Estimates for ideal, clean interfaces

* I4/mcm Co2B(101) on Pm-3m NiAl(110): estimated r²SCAN+rVV10 work of separation 4.06 J/m²
* Fd-3m LaRu2(110) on Pm-3m AuZn(110): estimated r²SCAN+rVV10 work of separation 3.05 J/m²
* film of Pm-3m LaCd(111) on P4/mmm CoPt(101): estimated r²SCAN+rVV10 work of separation 3.13 J/m²
* film of Im-3m V(111) on I4/mmm Ba2HfS4(001): estimated r²SCAN+rVV10 (remark: this method failed a lab check: work of separation) work of separation 1.73 J/m²
* Ru(0001) on Al2O3(01−12) (corundum structure): estimated r²SCAN+rVV10 (remark: this method failed a lab check: a work of adhesion's change between two substrates) work of separation 1.68 J/m²
* Fd-3m LaRh2(111) on P4/mmm CoPt(100): estimated r²SCAN+rVV10 work of separation 3.37 J/m²
* film of I-42d ZnGeAs2(101) on F-43m AlAs(110): estimated r²SCAN+rVV10 work of separation 0.91 J/m²
* film of P6_3mc MoN(10-10) on P6/mmm LaZn5(10-10): estimated r²SCAN+rVV10 work of separation 3.15 J/m²
* I41/amd Sn(100) on P-6c2 BaTiSi3O9(0001): estimated r²SCAN+rVV10 (remark: this method failed a lab check: work of separation) work of separation 0.99 J/m²
* film of Im-3m K(110) on R-3m RbLuO2(0001): estimated r²SCAN+rVV10 (remark: this method failed a lab check: work of separation) work of separation 0.11 J/m²
* film of Fm-3m HfN(100) on P6_3/m PrBr3(11-20): estimated r²SCAN+rVV10 (remark: this method failed a lab check: work of separation) work of separation 0.63 J/m²
* film of Fm-3m K2SiF6(110) on Pnma Bi2S3(100): estimated r²SCAN+rVV10 work of separation 0.23 J/m²